ML estimates for known or invented materials (not calculations)

compound & symmetry & functional & result \\
\hline
magnesium peroxide & Pnnm, orthorhombic & ML-DFT (r2SCAN) & electron density of states mass 6.7 m_e \\
Cr3Co6B4W3N2 & Pmn2_1, orthorhombic & ML-DFT (r2SCAN) & Young's modulus 418 GPa \\